ML-HSE06 + spin-orbit coupling predicts that the InxGa1−xAs (x = 0.4375)/In0.6875Ga0.3125As0.5625Sb0.4375 heterojunction grown on InP(110) (remark: this method failed a lab check) has a hole barrier from the first layer into the second of -0.61 eV. ML-HSE06 + spin-orbit coupling gives the ZnxCd1−xSe (x = 0.875)/MgS heterojunction grown on Zn0.875Cd0.125Se(001) (remark: this method failed a lab check) a hole barrier from the first layer into the second of 1.63 eV. ML-HSE06 + spin-orbit coupling predicts that the AlxGa1−xN (x = 0.25)/InxAl1−xN (x = 0.375) heterojunction grown on GaN(0001) (remark: this method failed a lab check) has a hole barrier from the first layer into the second of -0.25 eV. ML-HSE06 + spin-orbit coupling gives GaAs/AlSb on InP(001) (remark: this method failed a lab check) a hole barrier from the first layer into the second of -0.25 eV.